Learned estimates of DFT results for materials that may not exist.

## a-As19Sb11Te55Se15 (at.%)
ML-HSE results
remark: a learned potential made the glass
estimated Eg excluding tail states: 1.33 eV

## a-(ZrO2)0.549(TiO2)0.415(Ta2O5)0.036
ML-r2SCAN+rVV10 results
remark: a learned potential made the glass
E-modulus: 130 GPa

## Rh5InS8 (F-43m, No. 216)
ML-r²SCAN results
E_form: -0.57 eV/atom

## (01-18)-oriented Pt9Cr2Be17Y2Ba surface (R-3m, No. 166)
ML-r²SCAN results
work function φ: 3.85 eV

## 2L-Na2Ti(OH)6
ML-r2SCAN+rVV10 results
remark: this method failed a lab check
ideal work of separation: 0.490 J/m^2

## RuSrBa2O6 (Fm-3m, No. 225), neutral vacancy on the O sublattice (V_O), O-rich
ML-r²SCAN results
formation energy: 1.61 eV

## R-3m RbTmS2(10-11)/C2/c MgGeO3(110) interface
ML-r2SCAN+rVV10 with HSE06 band edges results
remark: 4f levels left out
Ev(RbTmS2) - Ev(MgGeO3): 2.42 eV

## Ga0.875Al0.125N/ZnO heterojunction on a (10−10) GaN substrate
ML-HSE06 + SOC results
remark: this method failed a lab check
Ev(Al0.125Ga0.875N) - Ev(ZnO): -0.14 eV

## a-(Sc2O3)0.562(BaO)0.438
ML-r2SCAN+rVV10 results
remark: a learned potential made the glass
E-modulus: 87 GPa

## Zr5Ge3 deposited on β-Ga2O3(100)
ML-r2SCAN with HSE06 band edges results
remark: this method failed a lab check
n-type Schottky barrier height: 0.15 eV

## BaTe8OsPb3W2 (R-3)
ML-r2SCAN+rVV10 results
me*: 0.94 m₀

## Li12ZnNb14O42 (P1)
ML-r²SCAN results
me*: 2.44 m₀